Learned estimates of DFT results for real and hypothetical materials.

| crystal | space group | case | functional | remark | valence band maximum below the vacuum level [eV] |
|---|---|---|---|---|---|
| FeO6PdTe (0 0 1) | C2 | from the bulk band edges | ML-r2SCAN+U | - | 6.29 |
| As4Cu2O9Sr5 (0 0 1) | C2/c | from the bulk band edges | ML-HSE06 | - | 4.51 |
| As2Mn2Sr (1 -2 2) | P-1 | from the bulk band edges | ML-HSE06 | - | 4.06 |
| Sr2Ti6O11N2 | Cm | (201) surface, from the bulk band edges | ML-r2SCAN | - | 5.98 |
| TaMoO4 | C2/m | (001) surface, from the bulk band edges | ML-HSE06 | - | 5.81 |
| Sm(BrH2SO3)3·H2O | P-1 | (010) surface, from the bulk band edges | ML-r2SCAN+rVV10 | 4f levels left out | 6.95 |
| I2Mg5O8Ti2 (0 0 1) | P21/c | from the bulk band edges | ML-HSE06 | - | 6.72 |
| Te4Zn3 (1 0 -1) | C2/c | from the bulk band edges | ML-HSE06 | - | 5.42 |
| Cs3InO7Sn2 (1 1 0) | C2/c | from the bulk band edges | ML-r2SCAN | - | 4.29 |
| O8Se2TaY (0 1 0) | Cmce | from the bulk band edges | ML-r2SCAN | - | 6.96 |
| InF3 (indium fluoride) | R-3c | (10-14) surface, from the bulk band edges | ML-HSE06 | - | 12.06 |
| MgZnSeS | R3m | (11-20) surface, from the bulk band edges | ML-HSE06 | - | 6.38 |
| O6Sc3Tl (3 1 -5) | C2/c | from the bulk band edges | ML-HSE06 | - | 7.30 |
| Nd2Fe2Ga2O9 | Pbam | (110) surface, from the bulk band edges | ML-r2SCAN+U | 4f levels left out | 5.80 |
| FeCl3 (ferric chloride) | R-3 | (3-2-12) surface, from the bulk band edges | ML-r2SCAN+U+rVV10 | - | 8.22 |
| C4H4BrRbCl2O3 (1 1 1) | P21/c | from the bulk band edges | ML-HSE06 | - | 6.81 |
| LuBi3O6 | R-3 | (01-12) surface, from the bulk band edges | ML-HSE06 | - | 5.25 |
| Hf2O6RaSr (1 0 1) | I-42m | from the bulk band edges | ML-HSE06 | - | 6.38 |
| C12H6Br2Pd2FeN8 (1 1 -1) | C2/c | from the bulk band edges | ML-r2SCAN+rVV10 | - | 5.56 |
| Cu4IPSe4 (1 0 0) | I-4 | from the bulk band edges | ML-HSE06 | - | 5.68 |
| CdAl2O4 | R-3m | (21-31) surface, from the bulk band edges | ML-HSE06 | - | 6.82 |
| Cs6O7Ti2 (0 1 0) | P21/c | from the bulk band edges | ML-r2SCAN | - | 3.19 |
| K2Co(SO4)2·6H2O Tutton's salt (0 1 0) | - | from the bulk band edges | ML-r2SCAN+U | - | 5.92 |
| AlBi3La2Se11Sn2 (2 0 -1) | C2/m | from the bulk band edges | ML-r2SCAN+rVV10 | - | 5.13 |
| Ba3BiP (11-20) | P63/mmc | from the bulk band edges | ML-r2SCAN+rVV10 | - | 2.27 |
| AgBa4Be2InSe8 (0 2 1) | Pbcm | from the bulk band edges | ML-HSE06 | - | 5.14 |
| InN3Sc2 (0 1 0) | Cmc21 | from the bulk band edges | ML-r2SCAN | - | 4.64 |
| AlVO4 (aluminium vanadate) | I41/amd | (1 0 1) surface, from the bulk band edges | ML-HSE06 | - | 8.37 |
| AgAlS4Sr2 (1 0 1) | I-42m | from the bulk band edges | ML-r2SCAN | - | 4.69 |
| Ag2S2Sr (0001) | P-3m1 | from the bulk band edges | ML-r2SCAN | - | 5.13 |
| CoCrF6 (11-20) | R-3 | from the bulk band edges | ML-r2SCAN+U | - | 9.40 |
| layered perovskite strontium pyroniobate (1 0 0) | Cmc21 | from the bulk band edges | ML-HSE06 | - | 6.50 |